Estimates for ideal, clean interfaces

Nb6C5(110) grown on TiIr3(100) by ML-predicted r2SCAN+rVV10 => work of separation 4.52 J/m²
Ni3S2(01-12) grown on CaZrO3(010) by ML-predicted r2SCAN+rVV10 (remark: this method failed a lab check: work of separation) => work of separation 1.41 J/m²
ZrSi2(010) grown on Sb2Te(0001) by ML-predicted r2SCAN+rVV10 => work of separation 1.51 J/m²
Ag(111) grown on VRh3(100) by ML-predicted r2SCAN+rVV10 => work of separation 3.3 J/m²
AgGaSe2(103) grown on MgSiAs2(100) by ML-predicted r2SCAN+rVV10 => work of separation 1.03 J/m²
C2/m CuAl(11-2) on Pm-3n W(110) by ML-predicted r2SCAN+rVV10 => work of separation 4.45 J/m²
BaF2(110) grown on SiC(110) (F-43m) by ML-predicted r2SCAN+rVV10 => work of separation 1.32 J/m²
HfSiS(001) grown on In(110) by ML-predicted r2SCAN+rVV10 => work of separation 0.41 J/m²